Machine-learning estimates, not calculations

monoclinic hafnium oxide, niobium substitutional on hafnium complexed with a niobium substitutional on hafnium / ML-estimated hybrid DFT (HSE06) (remark: shallow levels aren't counted) / E(+/0) - E_VBM: 3.73 eV
alumina (C2/m), copper diffusing interstitially, θ-phase, +2 charge state / ML-predicted DFT (r2SCAN) / migration barrier: 0.32 eV